Q: What does ML-r2SCAN+rVV10 with HSE06 band edges give for 1L-Sb$_2$Te$_3$ in contact with TaSe$_2$ (remark: this method failed a lab check)?
A: The n-type Schottky barrier height is 0.6 eV.

Task: estimate the ML-r2SCAN+rVV10 with HSE06 band edges result for 1L-TiS$_3$ in contact with ZrC (100) (remark: this method failed a lab check).
Answer: n-type Schottky barrier height 0.2 eV

Task: estimate the ML-r2SCAN+rVV10 with HSE06 band edges result for monolayer ZrS2 on Ir(100) (remark: this method failed a lab check).
Answer: n-type Schottky barrier height 0.7 eV

Task: estimate the ML-r2SCAN+rVV10 with HSE06 band edges result for 1L-PtS$_2$ in contact with Mg (0001) (remark: this method failed a lab check).
Answer: n-type Schottky barrier height 1.2 eV